Estimates, from a fitted model

Columns: ML-estimated electron affinity [eV]; ML-estimated Debye temperature Θ_D [kelvin]; ML-estimated static dielectric constant; ML-estimated highest phonon frequency ω_max [meV]; ML-estimated ΔH_f [eV/atom]
Na₂Hg₃Se₄: 3.81, 147, 18.7, 27.1, -0.57
chalcopyrite CdSnSb₂: 4.39, 196, 17.0, 23.7, -0.05
Bi₂S₄Sr: 3.50, 207, 54, 35.7, -0.9
iodine(I) fluoride (IF): 4.66, 138, 5.7, 51.5, -0.9
GdPbF₅: 1.77, 270, 17.5, 54.5, -3.5
Ga₄Ge₃Te₆S₃: 4.08, 211, 17.3, 44.3, -0.45
RbS₃F₁₉: 2.45, 154, 3.53, 137, -2.0
Hf₂In₆Te₄S₉: 4.00, 191, 17.1, 42.0, -0.9
K₄V₂PdSe₈ (space group P1̄): 3.50, 161, 9.7, 46.1, -1.0
CuHg(OCN)₄: 3.98, 204, 4.97, 294, -0.25